ML-r²SCAN+rVV10 predicts that CdIrS3 (P21/m) has a VLT (10 nm film) of 44.6 %.
ML-DFT-r2SCAN predicts that tetragonal Ga8 Ge1 Zn5 (I-4) has a VLT (10 nm film) of 8.9 %.
ML-r²SCAN+rVV10 gives monoclinic Cr1 Te1 Y3 (P21/m) a VLT (10 nm film) of 34.2 %.
ML-DFT-r2SCAN gives CaLiBN (P4/nmm) a VLT (10 nm film) of 79.3 %.
ML-r²SCAN+rVV10 gives Ra5Sb4Se (I4/mmm) a VLT (10 nm film) of 63.2 %.
ML-DFT-r2SCAN predicts that hexagonal Ba2 Hf1 Pd4 Y1 (P-6m2) has a VLT (10 nm film) of 40.4 %.
ML-DFT-r2SCAN gives monoclinic Au2 Cu1 La2 (C2/m) a VLT (10 nm film) of 42.3 %.
ML-DFT-r2SCAN predicts that monoclinic S1 Te2 Y6 (P21/c) has a VLT (10 nm film) of 38.6 %.
ML-DFT-r2SCAN predicts that Al2Ga2SiPd (Cccm) has a VLT (10 nm film) of 10.3 %.
ML-DFT-r2SCAN gives tetragonal Nb1 Pd9 Y5 Zr3 (P4/mmm) a VLT (10 nm film) of 44.4 %.
ML-DFT-r2SCAN gives tetragonal Ga3 Ir2 La5 Ti2 Zn5 (P42/mnm) a VLT (10 nm film) of 21.2 %.
ML-DFT-r2SCAN predicts that orthorhombic Ag1 Mg2 (Pnma) has a VLT (10 nm film) of 23.0 %.
ML-DFT-r2SCAN predicts that hexagonal Al1 Cu2 In3 La3 (P-62m) has a VLT (10 nm film) of 20.3 %.
ML-DFT-r2SCAN predicts that hexagonal Ga16 Ni1 Pt7 Rh8 Y8 (P63/mmc) has a VLT (10 nm film) of 27.8 %.
ML-DFT-r2SCAN predicts that orthorhombic Os3 Sc2 Ti1 (Cmmm) has a VLT (10 nm film) of 22.2 %.
ML-DFT-r2SCAN predicts that tetragonal Ge1 In2 Ni1 (P4/mmm) has a VLT (10 nm film) of 16.5 %.